VTa2Ru2 (Cmcm) | ML-DFT-r2SCAN | permittivity at 633 nm (ε2) 30.4
cubic Ca₆Si₂SSb (Fm-3m) | ML-DFT-r2SCAN | permittivity at 633 nm (ε2) 6.4
InZn2Ga2 (Pmmn) | ML-DFT-r2SCAN | permittivity at 633 nm (ε2) 32.3
tetragonal CaAu₃Ge (P4/nmm) | ML-DFT-r2SCAN | permittivity at 633 nm (ε2) 15.8
Sc3O2Te2 (C2/m) | ML-DFT-r2SCAN | permittivity at 633 nm (ε2) 2.4
hexagonal YZrC₂ (P6₃/mmc) | ML-DFT-r2SCAN | permittivity at 633 nm (ε2) 10.1
orthorhombic Ac₄As₃S (Cmmm) | ML-DFT-r2SCAN | permittivity at 633 nm (ε2) 3.8
OCr2 (Fd-3m) | ML-DFT-r2SCAN | permittivity at 633 nm (ε2) 16.2
ThMg2 (P63/mmc) | ML-DFT-r2SCAN | permittivity at 633 nm (ε2) 24.5
orthorhombic Rh₂Zn₅ (Pbam) | ML-DFT-r2SCAN | permittivity at 633 nm (ε2) 14.6
cubic Mn₃Mg (Pm-3n) | ML-DFT-r2SCAN | permittivity at 633 nm (ε2) 15.9
PtSi (P63/mmc) | ML-DFT-r2SCAN | permittivity at 633 nm (ε2) 12.4
rhombohedral LaNi₂Al (R-3m) | ML-DFT-r2SCAN | permittivity at 633 nm (ε2) 17.6
orthorhombic Cu₆Zn₅B (Cmmm) | ML-DFT-r2SCAN | permittivity at 633 nm (ε2) 8.0
Zr2HfPt8 (C2/m) | ML-DFT-r2SCAN | permittivity at 633 nm (ε2) 23.7
tetragonal CaIrSn₃ (I4mm) | ML-DFT-r2SCAN | permittivity at 633 nm (ε2) 19.5